Estimates for ideal, clean interfaces

Q: What does ML-r²SCAN+rVV10 give for the orthorhombic NiSi(001)/cubic perovskite RbCaF3(100) interface (remark: this method failed a lab check: work of separation)?
A: The separation work is 0.8 J/m2.

Q: What does ML-r²SCAN+rVV10 give for the MoO3(100) (molybdite structure)–Pt(001) interface (remark: this method failed a lab check: a work of adhesion's change between two substrates)?
A: The ideal work of separation (W_sep) is 0.8 J/m2.